crystal  space group  theory  states at Fermi level with spin-orbit coupling [per eV per atom]
Sc4SbSe2  Cmcm  ML-r2SCAN+rVV10  0.598
YbIr₂B₂  Fddd  ML-r²SCAN  1.06
MnPt₆Ge  P4/mmm  ML-r²SCAN  0.69
AgAu₃Ga₂  C2/m  ML-r²SCAN  0.271